Au(111) on N-ended Ti3AlN(001) (antiperovskite structure) by ML-r2SCAN+rVV10 (remark: this method failed a lab check) -> ideal work of separation 2.62 J m⁻²
FeNi deposited on SiGe(001) by ML-r2SCAN with HSE06 band edges (remark: this method failed a lab check) -> φBn 0.68 eV
Pd3 Rh5 (Cmmm) by ML-DFT-PBEsol -> shear modulus μ 105 GPa
Si0.25Ge0.65625Sn0.09375–SiGe (Ge content 81.25%) heterointerface, pseudomorphic on Si0.25Ge0.75(001) by ML-HSE06 + spin-orbit coupling (remark: this method failed a lab check) -> ΔEv (first layer relative to the second layer) 0.17 eV
Al4 Ba1 Pd1 (Pmma), (001) slab by ML-r2SCAN+rVV10 -> surface energy σ 0.82 J m⁻²
tetragonal Ca4Sb2O(001)/cubic Lu2O3(100) heterointerface, lattice match 2 by ML-r2SCAN+rVV10 with HSE06 band edges -> ΔEv (film relative to the substrate) 3.93 eV
amorphous Ge46Se46Te8 by ML-r2SCAN with HSE06's shift (remark: a learned potential made the glass; this method failed a lab check) -> estimated Tauc-plot optical bandgap 0.86 eV
Ho2Pd2Pb (P4/mbm) by ML-DFT-r2SCAN -> enthalpy of formation -0.92 eV/atom
MnV3La4 (Pm-3m) by ML-DFT-r2SCAN -> estimated band gap 0.00 eV
B3 V1 W1 (Cmcm), (131) slab by ML-BEEF-vdW, on RPBE's structures -> adsorption energy ΔE_O calculated with the BEEF-vdW functional -1.11 eV
amorphous 63.2SiO2-31.6Y2O3-5.3MgO (mol%) by ML-r2SCAN+rVV10 (remark: a learned potential made the glass) -> density (d) 3.91 g/cm^3
As1 Cu2 N2 Ti1 (Cmcm), (131) slab by ML-DFT-r2SCAN -> work function 4.88 eV
a-HfO2–largely disordered Al3Y interface, with 4.5 O/nm² at the interface by ML-DFT-r2SCAN (remark: a learned potential made the glass; this method failed a lab check) -> Φm,eff 3.45 eV
BaAgBiMo2O9 (R-3m) by ML-DFT-r2SCAN -> electron band mass 2.14 mₑ
N4 Si3 (Fd-3m), carbon incorporated on the nitrogen sublattice by ML-DD-RSH-CAM (remark: further charges may be stable) -> (0/-) level relative to the valence band maximum 2.15 eV
S3 Sn1 Ti1 (Pnma), (101) slab, from the bulk band edges by ML-DFT-HSE06 -> ionization potential 5.05 eV